Estimates for ideal, clean interfaces

Formula; Functional; Remark; Work of separation [J m⁻²]
CaCd2Sb2 (10-11) (P-3m1) with a CrO2 (100) (P42/mnm) overlayer; ML-predicted r2SCAN+rVV10; this method failed a lab check: work of separation; 1.16
Dy2O2Te (101) (I4/mmm) with an AuSn4 (001) (Ccce) overlayer; ML-predicted r2SCAN+rVV10; this method failed a lab check: work of separation; 0.77
Au (110) (Fm-3m) with a SrTl (111) (Pm-3m) overlayer; ML-predicted r2SCAN+rVV10; -; 2.49
Pm-3m SrTl(110) on P-3m1 Sc2C(0001); ML-predicted r2SCAN+rVV10; -; 1.75
Zn (0001)–corundum-structured Ga2O3 (0001) interface; ML-predicted r2SCAN+rVV10; this method failed a lab check: a work of adhesion's change between two substrates; 1.15
Cd(0001) on NbN(110) (rock salt structure); ML-predicted r2SCAN+rVV10; this method has passed no lab check, and failed one on pairs that react; 1.86
Cmcm ScSi(001) on R-3c LaCuO3(11-20); ML-predicted r2SCAN+rVV10; -; 3.94
SrS2 (112) (I4/mcm) with a Fe3O4 (110) (Fd-3m) overlayer; ML-predicted r2SCAN+rVV10; this method failed a lab check: work of separation; 1.29